{"formula": "Hf1 Zn3", "sg": "I4/mmm", "xc": "ML-r²SCAN", "interband ε2 at 1.5 eV": 23.5}
{"formula": "Mg1 Pd6 Zn5", "sg": "Immm", "xc": "ML-r²SCAN", "interband ε2 at 1.5 eV": 11.1}
{"formula": "Fe3 Si1 Sn1", "sg": "Pmm2", "xc": "ML-r²SCAN", "interband ε2 at 1.5 eV": 26.2}
{"formula": "Ag1 Ga11 Pt3 Rh3 Sr5", "sg": "P31m", "xc": "ML-r²SCAN", "interband ε2 at 1.5 eV": 20.1}